{"formula": "SrMgGe2Se4", "sg": "P2/m", "xc": "ML-r2SCAN+rVV10 shifted to the HSE06 gap", "direct absorption onset at α = 10 μm⁻¹ [eV]": 2.50}
{"formula": "lithium calcium aluminum nitride (LiCaAl3N4)", "sg": "I4_1/a, #88", "xc": "ML-r2SCAN shifted to the HSE06 gap", "direct absorption onset at α = 10 μm⁻¹ [eV]": 5.19}
{"formula": "In3Se2S2", "sg": "Cm, #8", "xc": "ML-r2SCAN+rVV10 shifted to the HSE06 gap", "direct absorption onset at α = 10 μm⁻¹ [eV]": 2.12}
{"formula": "Ba2PrAsO6", "sg": "Fm-3m", "xc": "ML-r2SCAN shifted to the HSE06 gap", "direct absorption onset at α = 10 μm⁻¹ [eV]": 6.35}
{"formula": "zinc manganese sulfide (ZnMnS2)", "sg": "R3m, #160", "xc": "ML-r2SCAN shifted to the HSE06 gap", "direct absorption onset at α = 10 μm⁻¹ [eV]": 3.88}
{"formula": "NaYMnRuF9", "sg": "P2_1/m, #11", "xc": "ML-r2SCAN shifted to the HSE06 gap", "direct absorption onset at α = 10 μm⁻¹ [eV]": 5.26}
{"formula": "silver scandium fluoride (Ag5ScF8)", "sg": "I-4, #82", "xc": "ML-r2SCAN shifted to the HSE06 gap", "direct absorption onset at α = 10 μm⁻¹ [eV]": 4.96}
{"formula": "H31C27N11O4", "sg": "P63mc", "xc": "ML-r2SCAN+rVV10 shifted to the HSE06 gap", "direct absorption onset at α = 10 μm⁻¹ [eV]": 4.47}
{"formula": "BeInGaSe2S2", "sg": "P-1, #2", "xc": "ML-r2SCAN shifted to the HSE06 gap", "direct absorption onset at α = 10 μm⁻¹ [eV]": 3.72}
{"formula": "C18H8F2Se2", "sg": "P2_1/c, #14", "xc": "ML-r2SCAN+rVV10 shifted to the HSE06 gap", "direct absorption onset at α = 10 μm⁻¹ [eV]": 3.18}
{"formula": "RbSbF4", "sg": "Pmmn, #59", "xc": "ML-r2SCAN shifted to the HSE06 gap", "direct absorption onset at α = 10 μm⁻¹ [eV]": 6.02}
{"formula": "CsGeCeTe3", "sg": "P21/m", "xc": "ML-r2SCAN+rVV10 shifted to the HSE06 gap", "direct absorption onset at α = 10 μm⁻¹ [eV]": 2.38}
{"formula": "strontium manganese fluoride (SrMnF4)", "sg": "C2/c, #15", "xc": "ML-r2SCAN+U shifted to the HSE06 gap", "direct absorption onset at α = 10 μm⁻¹ [eV]": 8.46}
{"formula": "Mo3SeO12", "sg": "Pm, #6", "xc": "ML-r2SCAN shifted to the HSE06 gap", "direct absorption onset at α = 10 μm⁻¹ [eV]": 3.86}
{"formula": "barium aluminum scandium sulfide (Ba2AlScS5)", "sg": "Pnma, #62", "xc": "ML-r2SCAN+rVV10 shifted to the HSE06 gap", "direct absorption onset at α = 10 μm⁻¹ [eV]": 4.09}
{"formula": "lanthanum copper oxide (LaCuO2)", "sg": "P6_3/mmc, #194", "xc": "ML-r2SCAN shifted to the HSE06 gap+SOC", "direct absorption onset at α = 10 μm⁻¹ [eV]": 3.97}
{"formula": "Sr5Sb2N2", "sg": "Cmce, #64", "xc": "ML-r2SCAN+rVV10 shifted to the HSE06 gap", "direct absorption onset at α = 10 μm⁻¹ [eV]": 1.84}
{"formula": "K2RbBiF6", "sg": "P-1", "xc": "ML-r2SCAN+U shifted to the HSE06 gap", "direct absorption onset at α = 10 μm⁻¹ [eV]": 6.53}
{"formula": "potassium protactinium nickel oxide (K2PaNi2O7)", "sg": "C2/m, #12", "xc": "ML-r2SCAN+U shifted to the HSE06 gap", "direct absorption onset at α = 10 μm⁻¹ [eV]": 2.24}
{"formula": "sodium cesium aluminum antimonide (Na2CsAlSb2)", "sg": "Ibam, #72", "xc": "ML-r2SCAN+rVV10 shifted to the HSE06 gap", "direct absorption onset at α = 10 μm⁻¹ [eV]": 2.29}
{"formula": "Tl2GeIFCl2", "sg": "I4mm, #107", "xc": "ML-r2SCAN+rVV10 shifted to the HSE06 gap", "direct absorption onset at α = 10 μm⁻¹ [eV]": 2.92}
{"formula": "Na2H3IO6", "sg": "R3, #146", "xc": "ML-r2SCAN+rVV10 shifted to the HSE06 gap", "direct absorption onset at α = 10 μm⁻¹ [eV]": 5.60}
{"formula": "RbH2VO4", "sg": "I-42d, #122", "xc": "ML-r2SCAN shifted to the HSE06 gap", "direct absorption onset at α = 10 μm⁻¹ [eV]": 5.37}
{"formula": "potassium vanadium tungsten oxide (KVWO5)", "sg": "P-1, #2", "xc": "ML-r2SCAN shifted to the HSE06 gap", "direct absorption onset at α = 10 μm⁻¹ [eV]": 2.56}